Estimates for ideal, clean interfaces

We ran estimated r2SCAN+rVV10 on Fm-3m Ir(111) on Pnnm FeP2(010) (remark: this method failed a lab check: work of separation) and found that its work of separation is 4.27 J/m². When the Ca(110) [Fm-3m]/Mo2N(001) [I4_1/amd] interface is calculated with estimated r2SCAN+rVV10, the work of separation is 1.83 J/m². When P6/mmm ThIr5(11-21) on R-3m KErTe2(0001) is calculated with estimated r2SCAN+rVV10 (remark: this method failed a lab check: work of separation), the work of separation is 0.63 J/m². When Pnma Co2Si(001) on Imma Zn2SnO4(010) [spinel (110)] is calculated with estimated r2SCAN+rVV10 (remark: this method failed a lab check: work of separation), the work of separation is 2.94 J/m². When the Ni3Sn4(001) [C2/m]/CsAu(110) [Pm-3m] interface is calculated with estimated r2SCAN+rVV10 (remark: this method failed a lab check: work of separation), the work of separation is 0.9 J/m². We ran estimated r2SCAN+rVV10 on the Pb(111)–O-terminated PdCoO2(0001) interface (remark: this method has passed no lab check, and failed one on pairs that react) and found that its work of separation is 2.47 J/m². When the Ac(100) [Fm-3m]/TiH2(112) [I4/mmm] interface is calculated with estimated r2SCAN+rVV10, the work of separation is 1.61 J/m². We ran estimated r2SCAN+rVV10 on the HfTe5(021) [Cmcm]/TaN(11-20) [P-6m2] interface and found that its work of separation is 1.8 J/m².